Machine-learning estimates, not calculations

{"formula": "Sn(110) [I41/amd] on MoS2(0001) [P63/mmc]", "xc": "ML-r2SCAN+rVV10", "remark": "this method failed a lab check: work of separation", "W_sep [J/m2]": 0.4}
{"formula": "CuBr(110) [F-43m] on YScO3(100) [Pnma]", "xc": "ML-r2SCAN+rVV10", "W_sep [J/m2]": 0.9}